Machine-learning estimates, not calculations

We ran estimated r2SCAN+rVV10 on HoHg(100) deposited on NbB(111) and found that its work of separation W_sep is 3.44 J/m².
We ran estimated r2SCAN+rVV10 on Pd7Se4(010) deposited on GdTaO4(001) (remark: this method failed a lab check: work of separation) and found that its work of separation W_sep is 0.79 J/m².
We ran estimated r2SCAN+rVV10 on P6/mmm AlB2(10-11) on Pnma PdGe(111) and found that its work of separation W_sep is 2.18 J/m².
When SrTl(110) deposited on hexagonal GaN(11-20) is calculated with estimated r2SCAN+rVV10 (remark: this method failed a lab check: work of separation), the work of separation W_sep is 1.3 J/m².
We ran estimated r2SCAN+rVV10 on P4/nmm InBi(102) on Fd-3m NdPt2(111) and found that its work of separation W_sep is 2.09 J/m².
We ran estimated r2SCAN+rVV10 on BaMg2Bi2(0001) deposited on B(10-11) and found that its work of separation W_sep is 2.03 J/m².
We ran estimated r2SCAN+rVV10 on YP(100) deposited on TiB2(10-11) and found that its work of separation W_sep is 2.21 J/m².
When Fm-3m Al(110) on Cmcm YSi(010) is calculated with estimated r2SCAN+rVV10, the work of separation W_sep is 2.08 J/m².
When Pt2Si(101) deposited on TbPO4(100) is calculated with estimated r2SCAN+rVV10 (remark: this method failed a lab check: work of separation), the work of separation W_sep is 0.69 J/m².
When PrCd(100) deposited on AlB2-type YSi2(10-11) is calculated with estimated r2SCAN+rVV10, the work of separation W_sep is 2.14 J/m².
When Ca2Ge(001) deposited on InSb(111)A is calculated with estimated r2SCAN+rVV10, the work of separation W_sep is 1.32 J/m².
We ran estimated r2SCAN+rVV10 on Ti(0001) on Y2SiO5(−111) (X2 oxyorthosilicate structure) (remark: this method failed a lab check: a work of adhesion's change between two substrates) and found that its work of separation W_sep is 1.98 J/m².
When V3Sn(100) deposited on AlP(100) is calculated with estimated r2SCAN+rVV10 (remark: this method failed a lab check: work of separation), the work of separation W_sep is 3.09 J/m².
We ran estimated r2SCAN+rVV10 on P-62m TaN(10-11) on P63/mmc Ti2AlC(0001) and found that its work of separation W_sep is 4.21 J/m².
When P-3m1 Ag2F(01-11) on Fm-3m Au(111) is calculated with estimated r2SCAN+rVV10, the work of separation W_sep is 1.63 J/m².
When Pb(111) on top of WO3(001) (monoclinic tungsten trioxide type) is calculated with estimated r2SCAN+rVV10 (remark: this method failed a lab check: a work of adhesion's change between two substrates), the work of separation W_sep is 0.56 J/m².
When ZnAs2(100) deposited on ZnSe(100) is calculated with estimated r2SCAN+rVV10, the work of separation W_sep is 0.64 J/m².
When Cu2S(101) deposited on CaMg2Sb2(0001) is calculated with estimated r2SCAN+rVV10, the work of separation W_sep is 0.69 J/m².
When CuAu(101) on top of Sr2TiO4(001) (K2NiF4 type) is calculated with estimated r2SCAN+rVV10 (remark: this method failed a lab check: a work of adhesion's change between two substrates), the work of separation W_sep is 0.89 J/m².
When Sn(100) on top of NbC(110) (rock salt type) is calculated with estimated r2SCAN+rVV10 (remark: this method has passed no lab check, and failed one on pairs that react), the work of separation W_sep is 2.27 J/m².
When MoSi2(101) deposited on Mo2N(001) is calculated with estimated r2SCAN+rVV10, the work of separation W_sep is 3.27 J/m².
We ran estimated r2SCAN+rVV10 on FePt(001) deposited on Zn2SnO4(101) [spinel (111)] (remark: this method failed a lab check: work of separation) and found that its work of separation W_sep is 1.9 J/m².
When V3B4(110) deposited on Sb(0001) is calculated with estimated r2SCAN+rVV10, the work of separation W_sep is 1.58 J/m².
When Sb(0001) deposited on Sn(100) is calculated with estimated r2SCAN+rVV10, the work of separation W_sep is 0.51 J/m².
We ran estimated r2SCAN+rVV10 on Pt3Si(10-1) deposited on Rb3AuO(110) (remark: this method failed a lab check: work of separation) and found that its work of separation W_sep is 2.33 J/m².
When CuAu(101) deposited on PmPo(100) is calculated with estimated r2SCAN+rVV10, the work of separation W_sep is 1.85 J/m².
When TiN(001) on top of W-terminated W2B(001) (CuAl2 type) is calculated with estimated r2SCAN+rVV10 (remark: this method has passed no lab check, and failed one on pairs that react), the work of separation W_sep is 3.25 J/m².
We ran estimated r2SCAN+rVV10 on TiB2(10-12) deposited on Li3TaO4(001) (remark: this method failed a lab check: work of separation) and found that its work of separation W_sep is 2.12 J/m².
We ran estimated r2SCAN+rVV10 on Fd-3m LiZn(100) on Fm-3m Ag(111) and found that its work of separation W_sep is 1.83 J/m².
When Ba2BiSbO6(0001) deposited on CaI2(0001) is calculated with estimated r2SCAN+rVV10, the work of separation W_sep is 0.23 J/m².
When Fm-3m Cu(100) on C2/m Sc2Si2O7(110) is calculated with estimated r2SCAN+rVV10 (remark: this method failed a lab check: work of separation), the work of separation W_sep is 0.78 J/m².
We ran estimated r2SCAN+rVV10 on Cr(110) on top of LaB6(111) (calcium hexaboride type) (remark: this method has passed no lab check, and failed one on pairs that react) and found that its work of separation W_sep is 3.12 J/m².